| Formula | Space group | Functional | Formation energy [eV/atom] |
|---|---|---|---|
| SrRh4P2 | P4_2/mnm | ML-r²SCAN | -0.79 |